Learned estimates of DFT results for materials that may not exist:

We ran ML-r²SCAN on Al with La in solid solution (750 K) and found that its free energy of segregation to grain boundaries is -1.79 eV.